Properties predicted by machine learning for possibly hypothetical materials (not calculations):

| Compound | Space group | System | Functional | Remark | Result |
|---|---|---|---|---|---|
| a-S-As-Al (22 at.% As and 7 at.% Al, balance S) | - | - | ML-r2SCAN+D3 | a learned potential made the glass | formation energy E_f -0.15 eV atom⁻¹ |
| Hf5H4S2 | I4/mmm | - | ML-DFT (r2SCAN) | - | shear modulus 52 GPa |
| hexagonal NiSb(10-10)/tetragonal CuInSe2(101) interface | - | - | ML-r2SCAN+rVV10 | this method failed a lab check | work of separation per unit area 0.69 J m-2 |
| AgZnF6 (silver zinc fluoride) | P-1 | neutral F vacancy defect, F-rich growth conditions | ML-DFT (r2SCAN) | - | formation enthalpy 1.45 eV |
| LaTeSn | P21/c | - | ML-G0W0 from HSE06 with spin-orbit coupling | - | predicted bandgap 0.53 eV |
| YGa3N4 (yttrium gallium nitride) | Cm | Y vacancy defect | ML-hybrid DFT (HSE06) | further charges may be stable | charge-state transition level (0/-) referenced to the VBM 1.95 eV |
| α-In2Se3 monolayer (octahedral In down) in contact with Os(0001) | - | - | ML-r2SCAN+rVV10 with HSE06 band edges | this method failed a lab check | Schottky barrier height for electrons -0.21 eV |
| KNbO3/PbTiO3 on KTaO3(001) | - | - | an ML model of a dielectric-dependent hybrid+SOC | this method failed a lab check | valence band offset (first layer relative to the second layer) -0.99 eV |
| HgMgIn(OH)Se3 | R3m | - | ML-HSE06+D3 | - | E_form -0.90 eV atom⁻¹ |
| BeSc2Se4 (beryllium scandium selenide) | Pnma | antisite Be on the Se sublattice | ML-hybrid DFT (HSE06) | further charges may be stable | charge-state transition level (0/-) referenced to the VBM 2.03 eV |
| ZnLuMnO(CrO4)2 | Pnma | - | ML-r2SCAN+U | - | effective mass of electrons 4.0 m_e |
| Sn(100) on Al2SiO5(101) (andalusite structure) | - | - | ML-r2SCAN+rVV10 with HSE06 band edges | - | Schottky barrier height for electrons 2.74 eV |
| Cr on Si(110), with segregated As | - | - | ML-r2SCAN with HSE06 band edges | this method failed a lab check | Schottky barrier height for electrons 0.36 eV |
| ZrRu/ZnSe(110) metal-semiconductor junction | - | - | ML-r2SCAN with HSE06 band edges | this method failed a lab check | Schottky barrier height for electrons 0.56 eV |
| P (phosphorus) | Cmce | dilute Si impurity | ML-r2SCAN+rVV10 | - | solution enthalpy referenced to the pure solute element 0.72 eV |
| Na6Mg6Si6Se14S7 | Ama2 | (100) surface, from the bulk band edges | ML-DFT (r2SCAN) | - | valence band maximum below the vacuum level 5.72 eV |
| Sm2Y3BiO11 | P-1 | at 300 K | ML-DFT (r2SCAN) | - | lattice thermal conductivity κ_l in the absence of isotopic disorder 4.7 W/m·K |
| RbNbO3 (rubidium niobate) | Fd-3m | - | ML-DFT (r2SCAN) | - | m_h* 2.28 m_e |
| Y-Ir compound Y7Ir6 | I4/mmm | (100) surface | ML-DFT (r2SCAN) | - | r²SCAN ΔE_ads(H) -1.14 eV |
| amorphous Al51Mg34As15 oxide | - | - | ML-DFT (r2SCAN) | a learned potential made the glass | predicted gap with tail states 3.65 eV |
| C32H40N2S2 | P-1 | - | ML-r2SCAN+rVV10 | - | m_h* 7.3 m_e |
| K2Na3TlI6 | C2/m | - | ML-r2SCAN+rVV10 | - | effective mass of electrons 0.64 m_e |
| Sn in Ti at 550 K | - | - | ML-DFT (r2SCAN) | - | Gibbs free energy of grain boundary segregation -0.23 eV |
| GdHfTaO6 (gadolinium hafnium tantalum oxide) | P21/c | - | ML-DFT (r2SCAN) | - | high-frequency dielectric constant 4.50 |